# Predictions of a model fitted to DFT (not calculations)

* Zr2Pt2Zn (Immm): ML-r²SCAN predicted E_gap 0.00 eV
* Y11Gd5O24 (P1): ML-r²SCAN shear modulus 63 GPa